These calculated values have been blurred a little, so none is exact.

Turning to the Sn–F complex (Sn_{Zn}–F_{O}) in ZnO, the approximate HSE06 metastable transition level below conduction band (+3/+2) amounts to 1.02 eV.
According to approximate HSE06, the metastable transition level below conduction band (-1/-2) for Ba on Hf's site next to Ti on Hf's site in monoclinic HfO2 (P21/c) equals about 4.19 eV.
Within the approximate HSE06 approximation, the metastable transition level below conduction band (+1/0) for the N–F complex (N_{O}–F_{O}) in monoclinic HfO2 (P21/c, No. 14) takes the value about 4.27 eV.
The metastable transition level below conduction band (0/-1) for the P–B complex (P_{Si}–B_{Si}) in quartz (SiO2) (P3221, No. 154), according to approximate HSE06, is about 0.76 eV.
Estimated metastable transition level below conduction band (0/-1) for the O–N complex (O_{N}–N_{O}) in sinoite (Si2N2O) (approximate HSE06): 1.11 eV.
We consider the Na–B complex (Na_{i}–B_{Si}) in low quartz (SiO2) (remark: the host may rearrange around B_Si–Na_i(-2); some electrons of B_Si–Na_i(-2) may be the host's own), for which the approximate HSE06 metastable transition level below conduction band (-1/-2) is 1.51 eV.
For the metastable transition level below conduction band (0/-1) for the C–Be complex (C_{P}–Be_{In}) in InP, the approximate HSE06 value is about 1.12 eV.
The value we adopt for the approximate HSE06 metastable transition level below conduction band (+2/+1) of the H–vacancy complex (H_{i}–V_{O}) in rutile GeO2 (remark: the atom fills the vacancy) is about 2.85 eV.
Approximate HSE06 metastable transition level below conduction band (+1/0) for the P–P complex (P_{Si}–P_{Si}) in zircon-type ZrSiO4: about 1.27 eV.
For the C–C complex (C_{B}–C_{B}) in BN (F-43m, No. 216), the metastable transition level below conduction band (-2/-3) expected from approximate HSE06 is about -0.27 eV.
Evaluating the metastable transition level below conduction band (+1/0) for the vacancy–C complex (V_{As}–C_{As}) in AlAs with approximate HSE06 gives about 1.62 eV.
The approximate HSE06 value of the metastable transition level below conduction band (+1/0) for the Mg–C complex (Mg_{Ga}–C_{N}) in GaN is about 2.79 eV.
System: the vacancy–N complex (V_{Se}–N_{Se}) in ZnSe; functional: approximate HSE06; metastable transition level below conduction band (+1/0): -0.18 eV.
The short answer is that the approximate HSE06 metastable transition level below conduction band (+6/+5) for the C–C complex (C_{O}–C_{O}) in β-Ga2O3 (C2/m, No. 12) (remark: C_O–C_O(+6) may not be converged; the host may rearrange around C_O–C_O(+6)) is 4.06 eV.
According to approximate HSE06, the metastable transition level below conduction band (-1/-2) for the vacancy–B complex (V_{N}–B_{Si}) in β-Si3N4 (P63/m, No. 176) (remark: B_Si–v_N(-2) has rearranged away from the named sites) equals about 1.0 eV.
For the H–Cl complex (H_{i}–Cl_{O}) in monoclinic ZrO2, approximate HSE06 gives the metastable transition level below conduction band (+4/+3) as 4.85 eV.
We consider the vacancy–N complex (V_{O}–N_{O}) in rutile SnO2, for which the approximate HSE06 metastable transition level below conduction band (+4/+3) is 2.35 eV.
